Neural-network predictions (not simulated directly)

Ga in Im-3m, dilute Al solute by ML-r²SCAN => dissolution energy from the elemental solute 0.21 eV